Estimates for ideal, clean interfaces

Compound & Theory & Remark & Result \\
\hline
C2/m TaAs2(10-1) on C2/m Ni3Sn4(001) & ML-r²SCAN+rVV10 & - & work per unit area to separate the interface into two free surfaces 1.5 J m-2 \\
I4/mmm SnF4(001) on I-42d ZnSnP2(100) & ML-r²SCAN+rVV10 & - & work per unit area to separate the interface into two free surfaces 0.4 J m-2 \\
bcc Mo(100) covered by hexagonal Pt$_2$Si$_3$(10$\bar{1}$0) & ML-r²SCAN+rVV10 & - & work per unit area to separate the interface into two free surfaces 4.5 J m-2 \\
cubic InP(110) covered by η′-Cu$_6$Sn$_5$(100) & ML-r²SCAN+rVV10 & this method failed a lab check: work of separation & work per unit area to separate the interface into two free surfaces 1.3 J m-2 \\
fcc Ni(100) covered by orthorhombic Ru$_2$Si(100) & ML-r²SCAN+rVV10 & - & work per unit area to separate the interface into two free surfaces 4.4 J m-2 \\
cubic Rb$_2$PbCl$_6$(110) covered by β-Mn-type Mo$_3$Al$_2$C(110) & ML-r²SCAN+rVV10 & this method failed a lab check: work of separation & work per unit area to separate the interface into two free surfaces 1.7 J m-2 \\
cubic Rb$_2$TeCl$_6$(100) covered by orthorhombic Co$_2$Si(001) & ML-r²SCAN+rVV10 & this method failed a lab check: work of separation & work per unit area to separate the interface into two free surfaces 0.4 J m-2 \\
trigonal CaZn$_2$As$_2$(10$\bar{1}$1) covered by orthorhombic VB(001) & ML-r²SCAN+rVV10 & this method failed a lab check: work of separation & work per unit area to separate the interface into two free surfaces 2 J m-2 \\
cubic YMg(110) covered by bcc W(111) & ML-r²SCAN+rVV10 & - & work per unit area to separate the interface into two free surfaces 3.3 J m-2 \\
monoclinic BiVO$_4$(010) covered by HfO$_2$(001) (Pbca) & ML-r²SCAN+rVV10 & - & work per unit area to separate the interface into two free surfaces 2.2 J m-2 \\
interface between Pt$_3$Sn(111) and Ti-terminated Ti$_2$AlC(0001) & ML-r²SCAN+rVV10 & this method has passed no lab check, and failed one on pairs that react & reversible work per unit area to separate the interface into two free surfaces 5 J m-2 \\
hexagonal NbSe$_2$(0001) covered by orthorhombic BaPd(010) & ML-r²SCAN+rVV10 & - & work per unit area to separate the interface into two free surfaces 1.4 J m-2 \\
R-3 CaSnO3(10-14) on Pnma Bi2S3(100) & ML-r²SCAN+rVV10 & - & work per unit area to separate the interface into two free surfaces 0.6 J m-2 \\
tetragonal MnIr(110) covered by L12 CuAu$_3$(110) & ML-r²SCAN+rVV10 & - & work per unit area to separate the interface into two free surfaces 3.6 J m-2 \\
tetragonal TiAl(001) covered by tetragonal Zr$_9$S$_2$(001) & ML-r²SCAN+rVV10 & - & work per unit area to separate the interface into two free surfaces 3.9 J m-2 \\
Pm-3m HoHg(100) on P21/c MoO2(10-1) & ML-r²SCAN+rVV10 & - & work per unit area to separate the interface into two free surfaces 3.6 J m-2 \\
interface between Ni(111) and CoSi(110) & ML-r²SCAN+rVV10 & this method has passed no lab check, and failed one on pairs that react & reversible work per unit area to separate the interface into two free surfaces 3.9 J m-2 \\
c-BN(110) covered by tetragonal MnIr(110) & ML-r²SCAN+rVV10 & this method failed a lab check: work of separation & work per unit area to separate the interface into two free surfaces 2.5 J m-2 \\
interface between In(101) and Ti-terminated Ti$_2$SnC(0001) & ML-r²SCAN+rVV10 & this method has passed no lab check, and failed one on pairs that react & reversible work per unit area to separate the interface into two free surfaces 3.1 J m-2 \\
tetragonal Sn(100) covered by B2 TbMg(100) & ML-r²SCAN+rVV10 & - & work per unit area to separate the interface into two free surfaces 2.4 J m-2 \\
SnSe(100) (Pnma) covered by trigonal SrMg$_2$N$_2$(0001) & ML-r²SCAN+rVV10 & - & work per unit area to separate the interface into two free surfaces 0.6 J m-2 \\
Cu(001) on HfSi2(111) (C49 structure) & ML-r²SCAN+rVV10 & this method has passed no lab check, and failed one on pairs that react & reversible work per unit area to separate the interface into two free surfaces 3.1 J m-2 \\
Pnnm Zr2Se(100) on Cmcm ScGe(010) & ML-r²SCAN+rVV10 & - & work per unit area to separate the interface into two free surfaces 1.8 J m-2 \\
orthorhombic RuSb$_2$(101) covered by cubic HfN(100) & ML-r²SCAN+rVV10 & this method failed a lab check: work of separation & work per unit area to separate the interface into two free surfaces 2.1 J m-2 \\